Rb3GePSe7 (P-1), Br on Se's site / ML-hybrid DFT (HSE06) (remark: further charges may be stable) / transition level ε(0/−) measured from the VBM 1.36 eV
Ag2ZnSiS4 (I-4, #82), S-site C (C_S) / ML-hybrid DFT (HSE06) (remark: further charges may be stable) / transition level ε(0/−) measured from the VBM 1.06 eV
tetragonal double perovskite strontium iron niobate, antisite Nb on the Fe sublattice (Nb_Fe) / ML-r2SCAN with HSE06 band edges (remark: further charges may be stable) / transition level ε(0/−) measured from the VBM 3.41 eV
Rb2Sc4O7 (P-31m), La on Rb's site / ML-hybrid DFT (HSE06) (remark: further charges may be stable) / transition level ε(0/−) measured from the VBM 5.08 eV
AgSc2AsS2 (I-4m2, #119), Ag vacancy (V_Ag) / ML-DD-RSH-CAM (remark: further charges may be stable) / transition level ε(0/−) measured from the VBM 0.02 eV
Ca2LaNbO6 (R3, #146), La-site Zr (Zr_La) / ML-r2SCAN with HSE06 band edges (remark: further charges may be stable) / transition level ε(0/−) measured from the VBM 4.83 eV
K2ZnBiTe3Os (P21/c, #14), Os vacancy (V_Os) / ML-hybrid DFT (HSE06) (remark: further charges may be stable) / transition level ε(0/−) measured from the VBM 0.70 eV
SrS (strontium sulfide) (Fm-3m, #225), Sr-site Li (Li_Sr) / ML-r2SCAN+rVV10 with HSE06 band edges (remark: further charges may be stable) / transition level ε(0/−) measured from the VBM 0.63 eV
Sb2Se2Te (C2/m, #12), antisite Te on the Sb sublattice (Te_Sb) / ML-DD-RSH-CAM (remark: further charges may be stable) / transition level ε(0/−) measured from the VBM 0.51 eV
Na3In3Au2O6F6 (R-3, #148), Au-site Hf (Hf_Au) / ML-hybrid DFT (HSE06) (remark: further charges may be stable) / transition level ε(0/−) measured from the VBM 3.33 eV
GaSe (P63/mmc), I on Se's site / ML-hybrid DFT (HSE06) (remark: further charges may be stable) / transition level ε(0/−) measured from the VBM 1.47 eV
O2Sn2AsP3 (P2/m, #10), As vacancy (V_As) / ML-DD-RSH-CAM (remark: further charges may be stable) / transition level ε(0/−) measured from the VBM 0.45 eV